Machine-learning estimates, not calculations

Compound	Symmetry	System	Theory	Result
4H-SiC	-	Ga on C's site next to O on C's site	ML-estimated HSE06	binding energy with the Fermi level at mid-gap 1.47 eV
hexagonal GaN	-	interstitial F atom and the N vacancy on neighbouring sites	estimated HSE06	binding energy evaluated at mid-gap 1.72 eV
monoclinic HfO2	P21/c	1NN complex of Li at an interstitial site with Na substituting for Hf	surrogate HSE06	binding energy when E_F lies at the host's own trapped hole's level 0.11 eV